Estimates, from a fitted model

Columns: ML-estimated volume per atom [Å³]; ML-estimated melting point [K]; ML-estimated enthalpy of formation [eV/atom]; ML-estimated Debye temperature [K]; ML-estimated bulk modulus B [GPa]
Ag$_6$P$_9$WN$_3$: 17.1, 1049, -0.04, 277, 78
Si$_8$H$_5$Cl$_3$FNO: 18.4, 522, -0.71, 265, 15.2
B$_5$F$_2$Li$_4$V: 9.3, 1476, -1.24, 704, 86
erbium zinc silicide (ErZnSi): 19.2, 1676, -0.66, 352, 89
Ni$_{0.85}$V$_2$S$_{0.04}$Se$_{3.96}$: 17.8, 1309, -0.77, 275, 83
CsCdAs$_3$O$_9$: 15.9, 1220, -1.58, 314, 52
H$_5$SePC$_2$O$_3$N$_3$: 11.3, 468, -0.62, 259, 13.5
intermetallic Zn$_5$GdIr (P4/mmm): 16.9, 1407, -0.42, 282, 101
C$_2$MnNa: 12.4, 1430, 0.08, 494, 77
CoFeBr4: 26, 769, -0.77, 150, 17.9
CaSeO3: 14.2, 1238, -2.12, 381, 61
MnPOs: 13.1, 1789, -0.39, 374, 200
H$_9$C$_3$SePdClO: 11.2, 419, -0.29, 229, 13.3
sodium vanadium copper oxide (NaVCuO$_4$): 11.9, 1163, -1.96, 429, 70
Ba$_2$SrC$_6$N$_6$O$_6$: 12.6, 1028, -1.36, 322, 51
SiF5: 14.4, 214, -3.01, 261, 8.9